Surrogate-model predictions

| crystal | symmetry | system | functional | result |
|---|---|---|---|---|
| BeO | - | Pt in interstitial configuration in the +2 charge state, wurtzite | ML-predicted HSE06 | rate-limiting migration barrier 1.57 eV |
| Cu2O | - | +1 state of F interstitial, cuprite | estimated r2SCAN | migration barrier 1.04 eV |
| NiSi2 | Fm-3m | Ti(Si) diffusing via V(Si), fluorite-type | estimated r2SCAN | rate-limiting migration barrier 1.84 eV |
| rutile GeO2 | - | La on interstitial sites carrying total charge +3 | ML-predicted r2SCAN | activation energy for migration 1.83 eV |
| SiC | - | Ba_C with a neighbouring V_C in charge state +2, 4H | ML-HSE06 | migration barrier 5.22 eV |
| Ge | Fd-3m | 0 state of Ru interstitial, diamond-cubic | surrogate r2SCAN | hopping barrier for long-range diffusion 0.65 eV |
| TiO2 | P42/mnm | Co migration by the interstitial mechanism, rutile, charge +2 | estimated HSE06 | migration barrier 0.74 eV |
| θ-Al2O3 | - | substitutional Nb on the Al sublattice diffusing with a Al vacancy [-1] | surrogate r2SCAN | hopping barrier for long-range diffusion 2.78 eV |